Rh2FeMo3N [Fd-3m]
functional: ML-DFT-r2SCAN
rigidity modulus: 118 GPa

ScBaKPoO6 [P4/nmm]
functional: ML-DFT-r2SCAN
rigidity modulus: 88 GPa